According to ML-r2SCAN with HSE06 band edges, the interface between Hf5Sn3 and 3C-SiC(110) (remark: this method failed a lab check) has a Schottky barrier to the valence band of 1.8 eV. According to ML-r2SCAN with HSE06 band edges, the interface between Mg2Y and AlAs(001) (remark: this method failed a lab check) has a Schottky barrier to the valence band of 1.5 eV. According to ML-r2SCAN with HSE06 band edges, the interface between TiSb and 3C-SiC(100) (remark: this method failed a lab check) has a Schottky barrier to the valence band of 2.0 eV. At the ML-r2SCAN with HSE06 band edges level, Ta2B on 6H-SiC(000-1) (remark: this method failed a lab check) shows a Schottky barrier to the valence band of 1.9 eV. According to ML-r2SCAN with HSE06 band edges, the interface between PdSn4 and ZnO(0001) (remark: this method failed a lab check) has a Schottky barrier to the valence band of 2.7 eV. According to ML-r2SCAN with HSE06 band edges, the interface between LaIr5 and Ge(100) (remark: this method failed a lab check) has a Schottky barrier to the valence band of 0.1 eV. At the ML-r2SCAN with HSE06 band edges level, the interface between Pd3Sn and Si(100) (remark: this method failed a lab check) shows a Schottky barrier to the valence band of 0.5 eV. According to ML-r2SCAN with HSE06 band edges, the interface between MgEr and F-terminated diamond(111) (remark: this method failed a lab check; 4f levels left out) has a Schottky barrier to the valence band of 4.8 eV. According to ML-r2SCAN with HSE06 band edges, the interface between Mo3Si and AlGaN2(000-1) (remark: this method failed a lab check) has a Schottky barrier to the valence band of 2.5 eV. At the ML-r2SCAN with HSE06 band edges level, the interface between ScCu2Ga and Ga2AsSb(001) (remark: this method failed a lab check) shows a Schottky barrier to the valence band of 0.5 eV. According to ML-r2SCAN with HSE06 band edges, the interface between Ti2Cu3 and 3C-SiC(110) (remark: this method failed a lab check) has a Schottky barrier to the valence band of 1.8 eV. At the ML-r2SCAN with HSE06 band edges level, the interface between RhPb and 4H-SiC(000-1) (remark: this method failed a lab check) shows a Schottky barrier to the valence band of 1.8 eV. According to ML-r2SCAN with HSE06 band edges, Re2P on BeTe(110) (remark: this method failed a lab check) has a Schottky barrier to the valence band of 0.7 eV. According to ML-r2SCAN with HSE06 band edges, the interface between Ni2P and c-BN(110) (remark: this method failed a lab check) has a Schottky barrier to the valence band of 2.9 eV. According to ML-r2SCAN with HSE06 band edges, the interface between RhPb and GaP(110) (remark: this method failed a lab check) has a Schottky barrier to the valence band of 0.8 eV. At the ML-r2SCAN with HSE06 band edges level, the interface between YNi and Ga2AsP(001) (remark: this method failed a lab check) shows a Schottky barrier to the valence band of 1.1 eV. At the ML-r2SCAN with HSE06 band edges level, the interface between HfPt3 and β-Ga2O3(-201) (remark: this method failed a lab check) shows a Schottky barrier to the valence band of 4.0 eV. According to ML-r2SCAN with HSE06 band edges, the interface between YIn3 and GaP(110) (remark: this method failed a lab check) has a Schottky barrier to the valence band of 1.1 eV. At the ML-r2SCAN with HSE06 band edges level, the interface between Pt3In and AlGaSb2(110) (remark: this method failed a lab check) shows a Schottky barrier to the valence band of 0.3 eV. At the ML-r2SCAN with HSE06 band edges level, the interface between YSi and Ge(110) (remark: this method failed a lab check) shows a Schottky barrier to the valence band of 0.1 eV. At the ML-r2SCAN with HSE06 band edges level, Yb3Si5 on AlGaN2(000-1) (remark: this method failed a lab check) shows a Schottky barrier to the valence band of 2.4 eV. At the ML-r2SCAN with HSE06 band edges level, the interface between AuAl2 and Cd2SeTe(001) (remark: this method failed a lab check) shows a Schottky barrier to the valence band of 1.1 eV. According to ML-r2SCAN with HSE06 band edges, the interface between ZrNi3 and O-terminated diamond(100) (remark: this method failed a lab check) has a Schottky barrier to the valence band of 1.9 eV. At the ML-r2SCAN with HSE06 band edges level, the interface between GdSi2 and GaN(000-1) (remark: this method failed a lab check; 4f levels left out) shows a Schottky barrier to the valence band of 2.5 eV.